Ba2Pd4AgBi3 (P-4m2), (101) surface; ML-r²SCAN; adsorption energy of O by r2SCAN 0.1 eV
pyrochlore Lu$_{2}$Sn$_{2}$O$_{7}$(110)/cubic C(110) junction; ML-r²SCAN+rVV10 with HSE06 band edges; valence offset (film less substrate) -1.3 eV
monoclinic Sr$_{3}$SiAs$_{4}$H (P2$_{1}$, no. 4); ML-r²SCAN; static permittivity 14
Ca8H6Cu2Br2N2 (P21/c); ML-HSE; estimated band gap 1.8 eV
orthorhombic SrTh(AlO$_{3}$)$_{2}$ (Pmc2$_{1}$, no. 26); ML-HSE; static permittivity 22
Pt (Fm-3m), dilute Li solute; ML-r²SCAN; heat of solution from its element -1.6 eV
tetragonal Cu$_{2}$AlNiSe$_{4}$ (I$\bar{4}$, no. 82); an ML model of a calculation of effective masses (r²SCAN on HSE06's structure, without spin-orbit coupling); mean hole mass 1.1 mₑ
monoclinic Ti$_{2}$TaC$_{2}$ (C2/c, no. 15), neutral missing C atom, carbon chemical potential at its upper limit; ML-r²SCAN; defect formation energy 2.7 eV
triclinic Na$_{12}$Te$_{5}$O$_{17}$ (P$\bar{1}$, no. 2); ML-r²SCAN; shear modulus 26 GPa
hexagonal YNi$_{2}$Zn$_{3}$ (P6/mmm, no. 191); ML-r²SCAN; plasma frequency 5.1 eV
trigonal Hg$_{7}$V$_{5}$O$_{16}$ (P3m1, no. 156); ML-r²SCAN+U; shear modulus 18 GPa
Mg(0001) on La2O3(0001) (A-type sesquioxide structure); ML-r²SCAN+rVV10 with HSE06 band edges; electron barrier 1.2 eV
orthorhombic Sr$_{4}$InTaO$_{8}$ (Cmmm, no. 65); ML-r²SCAN (remark: without LO-TO splitting); top optical phonon 832 cm-1
monoclinic ZrO$_{2}$(110)/trigonal BaSb$_{2}$O$_{6}$(11$\bar{2}$0) interface; ML-r²SCAN+rVV10 (remark: this method failed a lab check); work of separation 1.8 J/m²
Ni4ZnGa6Ge2 (R-3m), (01-18) surface; an ML model of the study of adsorption in HSE06 (starting from r²SCAN's structures); adsorption energy of O by HSE06 0.4 eV
amorphous Hf50Sc44P6 oxide; ML-r²SCAN+rVV10 (remark: a learned potential made the glass); formation energy -3.7 eV/atom
orthorhombic PdFeS$_{2}$ (Cmmm, no. 65); ML-r²SCAN+U+rVV10 (remark: without LO-TO splitting); top optical phonon 395 cm-1
Ag2Be2SnS5 (P2/m), Cl on S's site, in the growth that favours it most; ML-r²SCAN+rVV10 with HSE06 band edges (remark: further charges may be stable); formation energy with Fermi level in mid gap 0.7 eV
Ru3ErSi2 (Imma); ML-r²SCAN; bulk modulus 198 GPa
trigonal Ca(SH)$_{2}$ (P$\bar{3}$m1, no. 164), (10$\bar{1}$1)-oriented surface; ML-r²SCAN+rVV10; ionization energy 5.8 eV
Pt(001) on RuB2(110) (ruthenium diboride structure); ML-r²SCAN+rVV10 (remark: this method failed a lab check); work of separation 4.5 J/m²
R-3m LiPb(10-11) on Fm-3m RbF(100); ML-r²SCAN+rVV10 with HSE06 band edges (remark: this method failed a lab check); electron barrier 1.1 eV
orthorhombic MnRu$_{2}$ (Cmcm, no. 63); ML-GGA-PBEsol; shear modulus 174 GPa
I4/mmm Sr4As2O(110) on Pnma YAlO3(100); ML-r²SCAN+rVV10 with HSE06 band edges; valence offset (film less substrate) 4.2 eV